Estimated by a model fitted to DFT

We ran ML-predicted r2SCAN+rVV10 on an Ag3PO4(110) (P-43n)/SrHfO3(001) (Pnma) stack and found that its W_sep is 1.5 J/m^2. We ran ML-predicted r2SCAN+rVV10 on Pm-3m ScAl3(110) on Pm-3m CsBr(110) (remark: this method failed a lab check: work of separation) and found that its W_sep is 0.8 J/m^2. We ran ML-predicted r2SCAN+rVV10 on a La(0001) (P63/mmc)/Y3TaO7(110) (C2221) stack (remark: this method failed a lab check: work of separation) and found that its W_sep is 1.8 J/m^2. When a NbRh3(111) (Pm-3m)/GeO2(10-10) (P3121) stack is calculated with ML-predicted r2SCAN+rVV10 (remark: this method failed a lab check: work of separation), the W_sep is 3.4 J/m^2. When a HfTe5(010) (Cmcm)/LaAsTe(101) (Pnma) stack is calculated with ML-predicted r2SCAN+rVV10 (remark: this method failed a lab check: work of separation), the W_sep is 0.5 J/m^2. When a Ni3S2(01-12) (R32)/Mg(0001) (P63/mmc) stack is calculated with ML-predicted r2SCAN+rVV10, the W_sep is 2.1 J/m^2. When a CoPt(001) (P4/mmm)/CaF2(111) (Fm-3m) stack is calculated with ML-predicted r2SCAN+rVV10 (remark: this method failed a lab check: work of separation), the W_sep is 0.6 J/m^2. When Pnnm PtGe2(101) on P-3m1 Sc2C(01-11) is calculated with ML-predicted r2SCAN+rVV10, the W_sep is 2.7 J/m^2. When a Nb3B2(111) (P4/mbm)/TiO2(101) (P42/mnm) stack is calculated with ML-predicted r2SCAN+rVV10 (remark: this method failed a lab check: work of separation), the W_sep is 3.1 J/m^2. We ran ML-predicted r2SCAN+rVV10 on a CoSn2(100) (I4/mcm)/ScB2(0001) (P6/mmm) stack and found that its W_sep is 2.5 J/m^2. We ran ML-predicted r2SCAN+rVV10 on a ScB2(11-20) (P6/mmm)/Nb2O5(100) (C2/c) stack (remark: this method failed a lab check: work of separation) and found that its W_sep is 2.4 J/m^2. When a Ni(100) (Fm-3m)/Cu(111) (Fm-3m) stack is calculated with ML-predicted r2SCAN+rVV10, the W_sep is 3.9 J/m^2. When a Re(0001)/antifluorite-structured Na2O(110) stack is calculated with ML-predicted r2SCAN+rVV10 (remark: this method failed a lab check: a work of adhesion's change between two substrates), the W_sep is 1.2 J/m^2. We ran ML-predicted r2SCAN+rVV10 on a TaSi2(10-10) (P6422)/MnF2(100) (P42/mnm) stack (remark: this method failed a lab check: work of separation) and found that its W_sep is 1.5 J/m^2. When a Zr3Te(110) (I-4)/NiGe(001) (Pnma) stack is calculated with ML-predicted r2SCAN+rVV10, the W_sep is 4.2 J/m^2. When a TmOI(001) (P4/nmm)/Cu2ZnSnS4(100) (I-4) stack is calculated with ML-predicted r2SCAN+rVV10, the W_sep is 0.2 J/m^2. We ran ML-predicted r2SCAN+rVV10 on a TiAlN2(001) (P4/mmm) [rock salt (100)]/SrTiO3(100) (Pm-3m) stack (remark: this method failed a lab check: work of separation) and found that its W_sep is 2.2 J/m^2. When P63/mmc Hf(10-10) on P4/nmm InBi(102) is calculated with ML-predicted r2SCAN+rVV10, the W_sep is 2.3 J/m^2. When a HoTe(100) (Fm-3m)/VN(100) (Fm-3m) stack is calculated with ML-predicted r2SCAN+rVV10, the W_sep is 1.2 J/m^2. When I4/mcm Mo2B(101) on Fm-3m BaS(100) is calculated with ML-predicted r2SCAN+rVV10 (remark: this method failed a lab check: work of separation), the W_sep is 1.3 J/m^2. We ran ML-predicted r2SCAN+rVV10 on a Sn(110) (I41/amd)/YMg(111) (Pm-3m) stack and found that its W_sep is 2.6 J/m^2. When Cmce P(010) on P42/mnm ZnF2(101) is calculated with ML-predicted r2SCAN+rVV10, the W_sep is 0.3 J/m^2. When a SrTe(100) (Fm-3m)/BaZrN2(001) (P4/nmm) stack is calculated with ML-predicted r2SCAN+rVV10, the W_sep is 0.4 J/m^2. We ran ML-predicted r2SCAN+rVV10 on a GeO2(100) (P42/mnm)/SiO2(110) (I-42d) stack and found that its W_sep is 1.3 J/m^2. When a PbTe(111) (Fm-3m)/SiC2N4(111) (Pn-3m) stack is calculated with ML-predicted r2SCAN+rVV10, the W_sep is 0.7 J/m^2. We ran ML-predicted r2SCAN+rVV10 on an Ir(111)/C40-structured TaSi2(11−21) stack (remark: this method has passed no lab check, and failed one on pairs that react) and found that its W_sep is 5 J/m^2. We ran ML-predicted r2SCAN+rVV10 on a ZrTe(10-10) (P-6m2)/YPt2(100) (Fd-3m) stack and found that its W_sep is 1.5 J/m^2. When a Ga(111) (Cmce)/Lu(0001) (P63/mmc) stack is calculated with ML-predicted r2SCAN+rVV10, the W_sep is 2.9 J/m^2. We ran ML-predicted r2SCAN+rVV10 on a TaSe3(001) (P21/m)/MgSiN2(010) (Pna21) stack (remark: this method failed a lab check: work of separation) and found that its W_sep is 0.5 J/m^2. We ran ML-predicted r2SCAN+rVV10 on a KBr(100) (Fm-3m)/Gd3NbO7(010) (Cmcm) stack and found that its W_sep is 0.5 J/m^2. We ran ML-predicted r2SCAN+rVV10 on a Mo3B2(201) (P4/mbm)/Y3Ge5(001) (Fdd2) stack and found that its W_sep is 2.8 J/m^2. We ran ML-predicted r2SCAN+rVV10 on a Sc(0001)/B-type pentoxide-structured Ta2O5(110) stack (remark: this method failed a lab check: a work of adhesion's change between two substrates) and found that its W_sep is 2.8 J/m^2.